Machine-learning estimates, not calculations

ML-predicted r²SCAN+rVV10 predicts that a film of cubic YB$_{12}$(100) on cubic LaRu$_{2}$(110) has a separation work of 4.39 J m⁻².
ML-predicted r²SCAN+rVV10 predicts that a film of cubic C(110) on SiO$_{2}$(001) [I$\bar{4}$2d] has a separation work of 2.26 J m⁻².
ML-predicted r²SCAN+rVV10 gives P42/mnm IrO2(110) on R-3m Ti5Al2C3(0001) a separation work of 5.84 J m⁻².
ML-predicted r²SCAN+rVV10 predicts that Pm-3m SmRh(110) on I-42d CuInTe2(110) (remark: this method failed a lab check: work of separation) has a separation work of 1.69 J m⁻².
ML-predicted r²SCAN+rVV10 gives P63/mmc Co(10-10) on Fddd RuGa2(001) (remark: this method failed a lab check: work of separation) a separation work of 3.72 J m⁻².
ML-predicted r²SCAN+rVV10 predicts that a film of hexagonal ZrB$_{2}$(10$\bar{1}$1) on cubic ScB$_{12}$(110) has a separation work of 3.99 J m⁻².
ML-predicted r²SCAN+rVV10 gives F-43m ScAuSn(110) on Fm-3m SnTe(100) a separation work of 1.44 J m⁻².
ML-predicted r²SCAN+rVV10 gives a film of orthorhombic Fe$_{3}$C(010) on hexagonal TaS$_{2}$(0001) a separation work of 2.3 J m⁻².
ML-predicted r²SCAN+rVV10 gives a film of hexagonal Sm(0001) on cubic Ir(111) a separation work of 4.43 J m⁻².
ML-predicted r²SCAN+rVV10 predicts that a film of monoclinic Ni$_{3}$Sn$_{4}$(001) on orthorhombic InOF(101) (remark: this method failed a lab check: work of separation) has a separation work of 1.02 J m⁻².
ML-predicted r²SCAN+rVV10 gives R-3 CaSnO3(01-12) on R-3 MgPdF6(01-12) a separation work of 0.68 J m⁻².
ML-predicted r²SCAN+rVV10 gives a film of hexagonal Ti(0001) on orthorhombic Pb$_{2}$OClF(010) (remark: this method failed a lab check: work of separation) a separation work of 1.2 J m⁻².
ML-predicted r²SCAN+rVV10 gives Im-3m Na(100) on P-4m2 CdZnTe2(001) [zincblende (100)] (remark: this method failed a lab check: work of separation) a separation work of 0.83 J m⁻².
ML-predicted r²SCAN+rVV10 gives a film of hexagonal Sc$_{5}$Ge$_{3}$(0001) on cubic SnTe(111) (remark: this method failed a lab check: work of separation) a separation work of 2.07 J m⁻².
ML-predicted r²SCAN+rVV10 gives Fm-3m Cu(100) on I-42d ZnSnSb2(100) (remark: this method failed a lab check: work of separation) a separation work of 1.57 J m⁻².
ML-predicted r²SCAN+rVV10 predicts that a film of tetragonal FePt(101) on tetragonal Ba$_{4}$Sb$_{2}$O(101) (remark: this method failed a lab check: work of separation) has a separation work of 1.47 J m⁻².
ML-predicted r²SCAN+rVV10 gives P21/c HfO2(11-1) on P-4m2 InGaSb2(100) [zincblende (110)] a separation work of 0.47 J m⁻².
ML-predicted r²SCAN+rVV10 gives a film of bcc Cs(100) on orthorhombic Fe$_{3}$C(110) a separation work of 0.63 J m⁻².
ML-predicted r²SCAN+rVV10 predicts that a film of B1 KF(100) on orthorhombic ZnSiN$_{2}$(010) has a separation work of 0.79 J m⁻².
ML-predicted r²SCAN+rVV10 gives I4/mmm TiH2(101) on I-42d ZnCN2(110) (remark: this method failed a lab check: work of separation) a separation work of 0.77 J m⁻².
ML-predicted r²SCAN+rVV10 gives a film of cubic ScAs(100) on monoclinic Nb$_{6}$C$_{5}$(021) a separation work of 1.76 J m⁻².
ML-predicted r²SCAN+rVV10 predicts that P4/mbm Ta3B2(111) on P63/mcm Nb5N6(0001) has a separation work of 2.93 J m⁻².
ML-predicted r²SCAN+rVV10 gives a film of hexagonal Cd(0001) on hexagonal Tb(0001) a separation work of 1.95 J m⁻².
ML-predicted r²SCAN+rVV10 gives Im-3m Nb(110) on P-31m InSiTe3(0001) (remark: this method failed a lab check: work of separation) a separation work of 2.15 J m⁻².